Surrogate-model predictions for materials that may not exist.

formula	symmetry	theory	estimated least direct gap slope with log volume [eV]
LaMnGaO5	Pbam	ML-r2SCAN+U	-3.86
tetragonal Sr2YMg2NbO8	P4/mmm, no. 123	ML-r²SCAN	0.45
trigonal SrCrSbO6	P312, no. 149	ML-r2SCAN+U	-0.25
C6H5Cl3S	P-1	ML-r2SCAN+rVV10	0.79